Estimates for ideal, clean interfaces

## hexagonal NbN (101̄1)/cubic ZnSe (110) junction
ML-predicted r²SCAN+rVV10 results
remark: this method failed a lab check: work of separation
work of separation: 2.12 J/m²

## orthorhombic PtGe₂ (010)/orthorhombic Ni₂Ge (101) junction
ML-predicted r²SCAN+rVV10 results
work of separation: 2.47 J/m²

## fcc Ag (111)/tetragonal MgSiAs₂ (001) junction
ML-predicted r²SCAN+rVV10 results
remark: this method failed a lab check: work of separation
work of separation: 1.23 J/m²

## fcc Rh (111)/tetragonal Ba₂ZrO₄ (001) junction
ML-predicted r²SCAN+rVV10 results
remark: this method failed a lab check: work of separation
work of separation: 1.1 J/m²

## I4/mcm Cr5B3(101) on Pm-3m CuAu3(110)
ML-predicted r²SCAN+rVV10 results
work of separation: 3.46 J/m²

## zircon-type TbVO₄ (110)/rhombohedral ZnSnF₆ (112̄0) junction
ML-predicted r²SCAN+rVV10 results
work of separation: 1.05 J/m²

## tetragonal WB (001)/tetragonal FePt (100) junction
ML-predicted r²SCAN+rVV10 results
work of separation: 4.87 J/m²

## cubic LaSn₃ (111)/trigonal La₂O₃ (0001) junction
ML-predicted r²SCAN+rVV10 results
remark: this method failed a lab check: work of separation
work of separation: 0.9 J/m²

## cubic ZnGa₂O₄ (100)/cubic NaBr (100) junction
ML-predicted r²SCAN+rVV10 results
work of separation: 0.78 J/m²

## cubic Mo₃Ga (111)/cubic NdB₆ (111) junction
ML-predicted r²SCAN+rVV10 results
work of separation: 3.05 J/m²

## hexagonal NbN (101̄0)/rhombohedral Ni₃Se₂ (101̄1) junction
ML-predicted r²SCAN+rVV10 results
work of separation: 1.29 J/m²

## Pm-3m AuZn(100) on Fm-3m Ar(111)
ML-predicted r²SCAN+rVV10 results
remark: this method failed a lab check: work of separation
work of separation: 0.22 J/m²

## orthorhombic BaZnF₄ (110)/orthorhombic Li₂PdO₂ (001) junction
ML-predicted r²SCAN+rVV10 results
work of separation: 1.19 J/m²

## film of Pt₃Sn (111) on wurtzite-type BeO (101̄0)
ML-predicted r²SCAN+rVV10 results
remark: this method failed a lab check: a work of adhesion's change between two substrates
work of separation: 0.56 J/m²

## orthorhombic V₆Si₅ (110)/bcc Li (110) junction
ML-predicted r²SCAN+rVV10 results
work of separation: 2.18 J/m²

## fcc Au (110)/hexagonal WN (0001) junction
ML-predicted r²SCAN+rVV10 results
work of separation: 3.39 J/m²

## orthorhombic RuB₂ (001)/orthorhombic Te₂SO₇ (110) junction
ML-predicted r²SCAN+rVV10 results
remark: this method failed a lab check: work of separation
work of separation: 1.56 J/m²

## ferroelectric orthorhombic HfO₂ (100)/chalcopyrite CuBS₂ (101) junction
ML-predicted r²SCAN+rVV10 results
work of separation: 0.94 J/m²

## cubic TbHg (100)/orthorhombic CsO (010) junction
ML-predicted r²SCAN+rVV10 results
remark: this method failed a lab check: work of separation
work of separation: 2.23 J/m²

## I4/mmm HfH2(101) on P63/mmc Cr2AlC(0001)
ML-predicted r²SCAN+rVV10 results
work of separation: 3.6 J/m²

## F-43m CdS(111)A on R-3m LiRhO2(0001)
ML-predicted r²SCAN+rVV10 results
work of separation: 0.74 J/m²

## cubic Cs₂TeCl₆ (100)/rhombohedral BaSnF₆ (101̄0) junction
ML-predicted r²SCAN+rVV10 results
work of separation: 0.34 J/m²

## orthorhombic Ni₃B (010)/monoclinic TiS₃ (001) junction
ML-predicted r²SCAN+rVV10 results
remark: this method failed a lab check: work of separation
work of separation: 2.45 J/m²

## fcc Au (111)/tetragonal TlInSe₂ (100) junction
ML-predicted r²SCAN+rVV10 results
remark: this method failed a lab check: work of separation
work of separation: 0.76 J/m²